Rough figures, taken from calculations and perturbed at random

Calculations on the Sr_La-H_i pair in hexagonal La2O3 with approximate HSE06 (remark: the host may rearrange around Sr_La–H_i(+1)) yield a reaction energy gain for Sr_La(0) + H_i(+1) → Sr_La–H_i(+1) of 0.1 eV.
Calculations on a complex of substitutional Ge on the Si site and C at an interstitial site at nearest-neighbour separation in diamond cubic Si (Fd-3m) with approximate HSE06 yield a binding energy of the complex formed via Ge_Si(0) + C_i(0) → Ge_Si–C_i(0) of -0.17 eV.
With approximate HSE06, we obtain for the 1NN complex of N on the O sublattice with the N_O substitutional defect in HfZrO4 (Pc) (an ordered alloy) an association energy for N_O(+1) + N_O(+1) → N_O–N_O(+2) of 3.14 eV.
With approximate HSE06, we obtain for a N_i interstitial beside an extra, interstitial nitrogen atom in wurtzite AlN (remark: the host may rearrange around N_i–N_i(-4); N_i–N_i(-4) may not be converged; N_i–N_i(-6) is lower with its parts further apart; the host may rearrange around N_i–N_i(-6); N_i–N_i(-6) may not be converged; at or just beyond a band edge in HSE06) a transition level above valence band (-4/-6) of 5.67 eV.
Calculations on substitutional N on the O site immediately neighbouring a single N atom replacing O in monoclinic HfO2 (P21/c) with approximate HSE06 yield a complex binding energy for total charge +2 of 3.61 eV.
Calculations on the Ga_Al-Ga_Al complex in theta-Al2O3 (C2/m) with approximate HSE06 yield an equilibrium binding energy at mid-gap of 0 eV.
With approximate HSE06, we obtain for a magnesium vacancy beside a F_O substitution in B1 MgO a +2/+1 charge-state transition energy above the VBM of -0.36 eV.
With approximate HSE06, we obtain for Si occupying one Zn site and Cl occupying one O site side by side in wurtzite ZnO a binding energy (positive if they attract) (between neutral defects) of -1.38 eV.
With approximate HSE06, we obtain for the F_O-N_O pair in bixbyite In2O3 (Ia-3) a location of ε(+2/+1) above the valence band edge of 1.48 eV.
Calculations on a S_N substitution beside indium in place of one gallium atom in wurtzite GaN (P63mc) with approximate HSE06 yield a binding energy (positive if they attract) (Fermi level at mid-gap) of -0.34 eV.